Estimated by a model fitted to DFT

Task: estimate the estimated r2SCAN result for the interstitial Pd atom in the +3 charge state in SnO2 (rutile).
Answer: energy barrier for diffusion (excluding formation) 0.95 eV

Task: estimate the ML-predicted HSE06 result for the -2 state of Hf_Sc–V_Sc pair in Sc2O3 (bixbyite).
Answer: energy barrier for diffusion (excluding formation) 3.32 eV

Q: What does ML-HSE06 give for Cr_int in charge state +2 in InP (zinc-blende)?
A: The migration barrier is 1.04 eV.

Q: What does ML-predicted r2SCAN give for the B interstitial in charge state -1 in β-Ga2O3?
A: The migration barrier is 1.68 eV.

Q: What does surrogate r2SCAN give for vacancy-mediated Fe_Ga (V_Ga partner) in the -5 charge state in GaAs [F-43m] (zinc-blende)?
A: The migration barrier is 1.85 eV.

Task: estimate the surrogate r2SCAN result for the interstitial Nb atom in the +1 charge state in SnO (tetragonal).
Answer: long-range migration barrier 0.91 eV

Task: estimate the ML-estimated r2SCAN result for Na migration by the vacancy mechanism in SiC [P63mc] (4H, on C's site, paired with a vacancy of C, charge -1).
Answer: migration barrier 4.51 eV

Q: What does ML-predicted r2SCAN give for Hf atom at an interstitial site in the +4 charge state in BAs [F-43m] (zinc-blende)?
A: The migration barrier is 2.75 eV.